Surrogate-model predictions

monoclinic gallium sesquioxide, antisite Ga on the O sublattice adjacent to Ta at the Ga position | surrogate HSE06 hybrid DFT (remark: shallow levels aren't counted) | transition level above valence band (+2/+1) 2.14 eV
tetragonal tin(II) oxide, B at the Sn position adjacent to Mo at the Sn position | surrogate HSE06 hybrid DFT (remark: shallow levels aren't counted) | transition level above valence band (+2/+1) 0.03 eV
wurtzite gallium mononitride, O at the N position adjacent to Cl at an interstitial site | estimated HSE06 hybrid DFT (remark: shallow levels aren't counted) | transition level above valence band (+1/0) 1.68 eV
zinc blende SiGe, P at the Si position adjacent to Ni at an interstitial site, an ordered alloy | ML-HSE06 hybrid DFT (remark: shallow levels aren't counted) | transition level above valence band (+1/0) 1.01 eV
4H-SiC (space group P63mc), Al on C's site next to As on Si's site | estimated HSE06 hybrid DFT (remark: shallow levels aren't counted) | transition level above valence band (+2/+1) 0.33 eV
zinc-blende GaSb (space group F-43m), Ga on Sb's site next to interstitial Cu | ML-estimated HSE06 hybrid DFT (remark: shallow levels aren't counted) | transition level above valence band (0/-1) 0.05 eV
polar orthorhombic hafnium(IV) oxide (space group Pca2_1), Ti at the Hf position adjacent to Ni at an interstitial site | ML-estimated HSE06 hybrid DFT (remark: shallow levels aren't counted) | transition level above valence band (+2/+1) 2.44 eV
C (space group Fd-3m), N on C's site next to interstitial F | surrogate HSE06 hybrid DFT (remark: shallow levels aren't counted) | transition level above valence band (0/-1) 4.62 eV
rutile SnO2 (space group P42/mnm), Hf on Sn's site next to Li on Sn's site | estimated HSE06 hybrid DFT (remark: shallow levels aren't counted) | transition level above valence band (+2/+1) 0.2 eV
antiferrodistortive strontium titanium trioxide, Lu at the Sr position adjacent to Si at the O position | ML-HSE06 hybrid DFT (remark: shallow levels aren't counted) | transition level above valence band (+1/0) 2.7 eV
cubic boron monoarsenide, antisite As on the B sublattice adjacent to Zr at the B position | surrogate HSE06 hybrid DFT (remark: shallow levels aren't counted) | transition level above valence band (+2/+1) 0.78 eV
cubic yttrium sesquioxide (space group Ia-3), Ba at the Y position adjacent to N at the O position | surrogate HSE06 hybrid DFT (remark: shallow levels aren't counted) | transition level above valence band (+3/+1) 1.62 eV
2H-moly disulfide (space group P6_3/mmc), Re at the Mo position adjacent to Li at an interstitial site | ML-HSE06 hybrid DFT (remark: shallow levels aren't counted) | transition level above valence band (+2/+1) 0.57 eV
wurtzite aluminium nitride (space group P6_3mc), Fe at the Al position adjacent to a N self-interstitial | estimated HSE06 hybrid DFT (remark: shallow levels aren't counted) | transition level above valence band (-2/-4) 5.43 eV
zinc blende gallium monoarsenide, Ni at the Ga position adjacent to Sc at the Ga position | ML-HSE06 hybrid DFT (remark: shallow levels aren't counted) | transition level above valence band (0/-1) 0.19 eV
m-zirconium(IV) oxide, C at the Zr position adjacent to Co at an interstitial site | ML-HSE06 hybrid DFT (remark: shallow levels aren't counted) | transition level above valence band (+5/+3) 0.07 eV
low quartz (silicon(IV) oxide), Cr at an interstitial site adjacent to K at an interstitial site | ML-estimated HSE06 hybrid DFT (remark: shallow levels aren't counted) | transition level above valence band (+1/0) 5.82 eV
beta-trisilicon tetranitride, Mg at the Si position adjacent to S at the N position | estimated HSE06 hybrid DFT (remark: shallow levels aren't counted) | transition level above valence band (+2/+1) 0.05 eV
zinc-blende ZnSe (space group F-43m), Ca on Zn's site next to Li on Zn's site | ML-predicted HSE06 hybrid DFT (remark: shallow levels aren't counted) | transition level above valence band (0/-1) 0.08 eV
α-aluminum(III) oxide, La at the Al position adjacent to Be at an interstitial site | ML-predicted HSE06 hybrid DFT (remark: shallow levels aren't counted) | transition level above valence band (0/-1) 8.04 eV
B4 zinc monoxide, Cu at the Zn position adjacent to C at an interstitial site | ML-HSE06 hybrid DFT (remark: shallow levels aren't counted) | transition level above valence band (+1/0) 1.72 eV
disilicon dinitride oxide (space group Cmc2_1), Sb at the Si position adjacent to Sn at the Si position | estimated HSE06 hybrid DFT (remark: shallow levels aren't counted) | transition level above valence band (+1/-1) 3.79 eV
CuAu-type GaInAs2, Al at the Ga position adjacent to a vacancy on the Ga sublattice, an ordered alloy | estimated HSE06 hybrid DFT (remark: shallow levels aren't counted) | transition level above valence band (-1/-2) 0.31 eV
hafnium zirconate (space group Pc), Al at the Hf position adjacent to W at the Hf position, an ordered alloy | estimated HSE06 hybrid DFT (remark: shallow levels aren't counted) | transition level above valence band (0/-1) 3.73 eV
boron nitride (space group F-43m), Si at the B position adjacent to vanadium at an interstitial site | ML-estimated HSE06 hybrid DFT (remark: shallow levels aren't counted) | transition level above valence band (+3/+2) 2.07 eV
c-diindium trioxide, N at the O position adjacent to Ta at the In position | estimated HSE06 hybrid DFT (remark: shallow levels aren't counted) | transition level above valence band (+3/+1) 0.94 eV
B1 magnesium monoxide, Ge at the Mg position adjacent to Sr at the Mg position | surrogate HSE06 hybrid DFT (remark: shallow levels aren't counted) | transition level above valence band (0/-2) 6 eV
indium gallium zinc oxide (space group P2/m), Sn at the Zn position adjacent to Zr at the Zn position, an ordered alloy | ML-HSE06 hybrid DFT (remark: shallow levels aren't counted) | transition level above valence band (+3/+2) 2.53 eV
anatase (titanium(IV) oxide), Si at the O position adjacent to a vacancy on the O sublattice | estimated HSE06 hybrid DFT (remark: shallow levels aren't counted) | transition level above valence band (+2/0) 3.07 eV
diamond cubic Si (space group Fd-3m), interstitial Co next to interstitial Ni | ML-estimated HSE06 hybrid DFT (remark: shallow levels aren't counted) | transition level above valence band (+1/0) 1.02 eV